Within ML-r2SCAN+rVV10 with HSE06 band edges, a Pm-3m ThRh3(110) contact to I-4 ZnGa2Te4(100) (remark: this method failed a lab check) is found to have a Schottky barrier Φ_n of 1.11 eV.
Within ML-r2SCAN+rVV10 with HSE06 band edges, a Cmcm Pd3S(110) contact to R-3c Al2O3(01-12) (remark: this method failed a lab check) is found to have a Schottky barrier Φ_n of 4.49 eV.
a P-6m2 WN(0001) contact to I-4 Cu2ZnSnSe4(100) was studied in ML-r2SCAN+rVV10 with HSE06 band edges (remark: this method failed a lab check), where its Schottky barrier Φ_n equals 0.22 eV.
P213 RhSi(100) on Pnma MoO3(100) was studied in ML-r2SCAN+rVV10 with HSE06 band edges (remark: this method failed a lab check), where its Schottky barrier Φ_n equals 0.26 eV.
a P63/mmc V2AlC(0001) contact to R3c Ag3AsS3(11-20) was studied in ML-r2SCAN+rVV10 with HSE06 band edges (remark: this method failed a lab check), where its Schottky barrier Φ_n equals 1.23 eV.
a P63/m Th3Se4(10-10) contact to R-3c GaF3(10-14) was studied in ML-r2SCAN+rVV10 with HSE06 band edges (remark: this method failed a lab check), where its Schottky barrier Φ_n equals 0.63 eV.
Within ML-r2SCAN+rVV10 with HSE06 band edges, I41md NbAs(101) on I4/mmm Ca4As2O(101), fit 3 (remark: this method failed a lab check) is found to have a Schottky barrier Φ_n of 0.76 eV.
an I4/mcm Ta5Si3(101) contact to Fd-3m La2Hf2O7(110) was studied in ML-r2SCAN+rVV10 with HSE06 band edges (remark: this method failed a lab check), where its Schottky barrier Φ_n equals 1.85 eV.
a R-3m Sb(0001) contact to P-3m1 MgO2H2(0001) was studied in ML-r2SCAN+rVV10 with HSE06 band edges (remark: this method failed a lab check), where its Schottky barrier Φ_n equals 4.96 eV.
Within ML-r2SCAN+rVV10 with HSE06 band edges, a Pnnm CuSe2(010) contact to P21 HfZrO4(001) [ferroelectric hafnia (100)] (remark: this method failed a lab check) is found to have a Schottky barrier Φ_n of 2.66 eV.
I4/mmm TiH2(112) on I41/a NbO2(100) was studied in ML-r2SCAN+rVV10 with HSE06 band edges (remark: this method failed a lab check), where its Schottky barrier Φ_n equals 0.43 eV.
Within ML-r2SCAN+rVV10 with HSE06 band edges, a Fm-3m LuS(100) contact to P21/c Ba2TiO4(10-1) (remark: this method failed a lab check) is found to have a Schottky barrier Φ_n of 0.93 eV.